Hf2GaZn in Pbam, No. 55 was studied in ML-DFT (r2SCAN), where its plasma frequency along the direction where it is highest equals 4.33 eV. Cr3Nb2Pt in P4/mmm, No. 123 was studied in ML-DFT (r2SCAN), where its plasma frequency along the direction where it is highest equals 4.11 eV. NiPdPt2 in R-3m, No. 166 was studied in ML-DFT (r2SCAN), where its plasma frequency along the direction where it is highest equals 7.77 eV. Nb2Sb3Ga in C2/m, No. 12 was studied in ML-DFT (r2SCAN), where its plasma frequency along the direction where it is highest equals 2.45 eV. MgInGa5GeIr2 in Pm, No. 6 was studied in ML-DFT (r2SCAN), where its plasma frequency along the direction where it is highest equals 5.29 eV. GaOsP in P-62m, No. 189 was studied in ML-DFT (r2SCAN), where its plasma frequency along the direction where it is highest equals 4.54 eV. Rb2Li2Ge2Br in R-3m, No. 166 was studied in ML-DFT (r2SCAN), where its plasma frequency along the direction where it is highest equals 2.71 eV. HfIr2Nb in P4/mmm, No. 123 was studied in ML-DFT (r2SCAN), where its plasma frequency along the direction where it is highest equals 6.64 eV. Within ML-DFT (r2SCAN), Cu20Ge8S21O7 in Amm2, No. 38 is found to have a plasma frequency along the direction where it is highest of 1.42 eV. Within ML-DFT (r2SCAN), Mg3Zn31Ag2Au2 in Pmma, No. 51 is found to have a plasma frequency along the direction where it is highest of 6.32 eV. Within ML-DFT (r2SCAN), Zr14AlSn in Amm2, No. 38 is found to have a plasma frequency along the direction where it is highest of 2.10 eV. WLi4Sn in Pmmm, No. 47 was studied in ML-DFT (r2SCAN), where its plasma frequency along the direction where it is highest equals 5.49 eV. Ni9Si2Sb in P4/mmm was studied in ML-DFT (r2SCAN), where its plasma frequency along the direction where it is highest equals 2.67 eV. Within ML-DFT (r2SCAN), Sc4Cu3Pd3Rh2 in Immm, No. 71 is found to have a plasma frequency along the direction where it is highest of 4.02 eV. Within ML-DFT (r2SCAN), Y3Cu2Mg9 in Immm, No. 71 is found to have a plasma frequency along the direction where it is highest of 3.99 eV. La5Pd4Zn in P4/mmm, No. 123 was studied in ML-DFT (r2SCAN), where its plasma frequency along the direction where it is highest equals 4.64 eV. Mg4Sr5Si in C2/m, No. 12 was studied in ML-DFT (r2SCAN), where its plasma frequency along the direction where it is highest equals 2.82 eV. MgHf3Rh8 in R3m, No. 160 was studied in ML-DFT (r2SCAN), where its plasma frequency along the direction where it is highest equals 3.73 eV. Ni8CAs3Sn3 in R-3m, No. 166 was studied in ML-DFT (r2SCAN), where its plasma frequency along the direction where it is highest equals 4.06 eV. Within ML-DFT (r2SCAN), La4ZrZn5 in P4/mmm, No. 123 is found to have a plasma frequency along the direction where it is highest of 3.60 eV. Ti5HfSn2 in P-4m2, No. 115 was studied in ML-DFT (r2SCAN), where its plasma frequency along the direction where it is highest equals 2.85 eV. Within ML-DFT (r2SCAN), MgTi2Pt3 in P4/mmm is found to have a plasma frequency along the direction where it is highest of 4.82 eV. Within ML-DFT (r2SCAN), Gd16HfTiSn4 in P4mm, No. 99 is found to have a plasma frequency along the direction where it is highest of 2.05 eV. Au5Zn in Immm, No. 71 was studied in ML-DFT (r2SCAN), where its plasma frequency along the direction where it is highest equals 8.33 eV. Within ML-r2SCAN+rVV10, InGe7Pt3Au2Se4 in I-4, No. 82 is found to have a plasma frequency along the direction where it is highest of 2.57 eV. Within ML-DFT (r2SCAN), MnZn19Ni12Au4 in Pnma, No. 62 is found to have a plasma frequency along the direction where it is highest of 5.43 eV. Li2La6FeO6 in Cmmm, No. 65 was studied in ML-DFT (r2SCAN), where its plasma frequency along the direction where it is highest equals 2.36 eV. Within ML-DFT (r2SCAN), HfGe9Bi2 in P4/mmm is found to have a plasma frequency along the direction where it is highest of 5.27 eV. Y3Zn14Ag in Pmma, No. 51 was studied in ML-DFT (r2SCAN), where its plasma frequency along the direction where it is highest equals 4.82 eV. Within ML-DFT (r2SCAN), HfPtMoAl in P4mm, No. 99 is found to have a plasma frequency along the direction where it is highest of 4.64 eV. Within ML-r2SCAN+rVV10, TiNb2S6 in C2/m, No. 12 is found to have a plasma frequency along the direction where it is highest of 4.50 eV. Within ML-DFT (r2SCAN), Sr6AgAu in R-3, No. 148 is found to have a plasma frequency along the direction where it is highest of 2.36 eV.